* bilayer Nb₃RhSe₈: ML-r2SCAN+rVV10 (remark: this method failed a lab check) separation energy per unit area 0.356 J/m2